# Surrogate-model predictions for materials that may not exist

Calculations on Cs2PbW2O8 in R-3m with ML-HSE06 yield an optical refractive index of 1.8.
Calculations on Ba<sub>4</sub>AuGa in P4/mmm with ML-r2SCAN+rVV10 yield an interband imaginary permittivity ε″ at 1.5 eV of 16.